Learned estimates of DFT results for possibly hypothetical materials (not first-principles results):

| formula | functional | remark | gravimetric density [g/cm^3] |
|---|---|---|---|
| amorphous Ga–Zn–Al–O (28.2 at.% Ga, 10.1 at.% Zn, 3.8 at.% Al and 58 at.% O) | ML-r2SCAN+rVV10 | a learned potential made the glass | 5.06 |